All values below are estimates from a machine-learned model of what the named method would give, not calculations or measurements. Some random noise has been added.

For Ag(111) on YB6(111) with Mn at 0.92 monolayer coverage between them (remark: this method has passed no lab check, and failed one on pairs that react), ML-predicted r2SCAN+rVV10 gives the work of separation after relaxation as 3.18 J/m2.
For the bulk-to-interface transfer energy (dopant energy at the best interface site minus that in the semiconductor) for Rh on Ge(001) with the As-on-Ge substitution at the interface (remark: an idealized interface), the ML-predicted DFT-r2SCAN value is -1.04 eV.
We consider Bi on La's site next to interstitial Cl in hexagonal La2O3 (P-3m1), for which the ML-predicted DFT-HSE06 pairing energy (neutral defects, isolated defects minus complex) is 3.2 eV.
As for the interface between Cr(110) and Ti-terminated Ti5Si3(0001) containing S at an areal density of 11.8 nm^-2 (remark: not checked against measurements), the relaxed work of adhesion with ML-predicted DFT-r2SCAN comes out at about 2.59 J/m2.
[ML-predicted DFT-r2SCAN] The dopant segregation energy for C at an interstitial site at the boundary between Ge(110) and a film of Rh (fcc) (remark: an idealized interface) is -1.9 eV.
